{"compound": "crystalline HfN on a-HfO₂", "method": "ML-r2SCAN meta-GGA", "remark": "a learned potential made the glass", "unrelaxed W_sep [J m⁻²]": 2.78}
{"compound": "crystalline MoN on a-HfSiO₄", "method": "ML-r2SCAN meta-GGA", "remark": "a learned potential made the glass", "unrelaxed W_sep [J m⁻²]": 1.39}
{"compound": "AgTi on a-HfSiO₄, interfacial oxygen 7 nm⁻²", "method": "ML-r2SCAN meta-GGA", "remark": "a learned potential made the glass", "unrelaxed W_sep [J m⁻²]": 2.30}
{"compound": "crystalline Ta3Hf on amorphous ZrO2 with 4.5 O/nm² between them", "method": "ML-r2SCAN meta-GGA", "remark": "a learned potential made the glass", "unrelaxed W_sep [J m⁻²]": 3.38}
{"compound": "W₃Tc on a-SiO₂", "method": "ML-r2SCAN meta-GGA", "remark": "a learned potential made the glass", "unrelaxed W_sep [J m⁻²]": 1.77}
{"compound": "Ba₃Tl on a-HfO₂", "method": "ML-r2SCAN meta-GGA", "remark": "a learned potential made the glass", "unrelaxed W_sep [J m⁻²]": 2.33}
{"compound": "crystalline VWN₂ on a-ZrO₂, interfacial oxygen 2 nm⁻²", "method": "ML-r2SCAN meta-GGA", "remark": "a learned potential made the glass", "unrelaxed W_sep [J m⁻²]": 3.22}
{"compound": "crystalline WZrN2 on amorphous ZrO2", "method": "ML-r2SCAN meta-GGA", "remark": "a learned potential made the glass", "unrelaxed W_sep [J m⁻²]": 1.66}
{"compound": "Fe3Os on amorphous HfO2 with 7 O/nm² between them", "method": "ML-r2SCAN meta-GGA", "remark": "a learned potential made the glass", "unrelaxed W_sep [J m⁻²]": 2.47}
{"compound": "VTc on a-Al₂O₃", "method": "ML-r2SCAN meta-GGA", "remark": "a learned potential made the glass", "unrelaxed W_sep [J m⁻²]": 2.50}
{"compound": "Be₃Ir on a-HfO₂, interfacial oxygen 2 nm⁻²", "method": "ML-r2SCAN meta-GGA", "remark": "a learned potential made the glass", "unrelaxed W_sep [J m⁻²]": 4.02}
{"compound": "crystalline Pt₃CaN₄ on a-HfO₂", "method": "ML-r2SCAN meta-GGA", "remark": "a learned potential made the glass", "unrelaxed W_sep [J m⁻²]": 2.24}
{"compound": "ScBi on a-HfSiO₄", "method": "ML-r2SCAN meta-GGA", "remark": "a learned potential made the glass", "unrelaxed W_sep [J m⁻²]": 1.25}
{"compound": "ZnV on a-ZrO₂", "method": "ML-r2SCAN meta-GGA", "remark": "a learned potential made the glass", "unrelaxed W_sep [J m⁻²]": 1.54}
{"compound": "largely disordered IrLu on amorphous HfO2", "method": "ML-r2SCAN meta-GGA", "remark": "a learned potential made the glass", "unrelaxed W_sep [J m⁻²]": 4.39}
{"compound": "crystalline MoOs on a-Al₂O₃, interfacial oxygen 4.5 nm⁻²", "method": "ML-r2SCAN meta-GGA", "remark": "a learned potential made the glass", "unrelaxed W_sep [J m⁻²]": 2.01}